Machine-learning estimates, not calculations

Compound  Method  Remark  Ideal work of separation [J/m2]
sulvanite-type copper vanadium selenide (110) with an antifluorite diiridium phosphide (110) overlayer  ML-estimated r2SCAN+rVV10  this method failed a lab check: work of separation  1.43
P63/mcm Zr5Si3(10-11) on R-3m TlBiS2(10-14)  ML-estimated r2SCAN+rVV10  this method failed a lab check: work of separation  2.76